Estimates for ideal, clean interfaces

Calculations on Ir (100)/Pt2Si3 (0001) with ML-r²SCAN+rVV10 yield a separation work of 4.63 J m⁻².